Machine-learning estimates for materials that may not exist (not simulated directly):

compound  symmetry  theory  energy separation to the next valence band of the same spin [eV]
CrSr₂SbO₆  P2₁/m, No. 11  ML-r2SCAN+U  0.03
Ag₁₂CoMn₄B₂C₁₂N₈  C2/m, No. 12  ML-r2SCAN+rVV10  0.06
Sr2TaVO6  I4/m  ML-r2SCAN+U  0.02
OsCd₃LiO₆  P2₁/c, No. 14  ML-r2SCAN meta-GGA  0.01
NpSr₂K₂O₆  P2₁/c, No. 14  ML-r2SCAN meta-GGA  0.34
HfMnLi₂O₄  I4̄m2, No. 119  ML-r2SCAN+U  0.30
MoSnO₂F₆  Amm2, No. 38  ML-r2SCAN+U  0.04
AlMnCs₃O₂F₇  C2/m, No. 12  ML-r2SCAN meta-GGA  0.07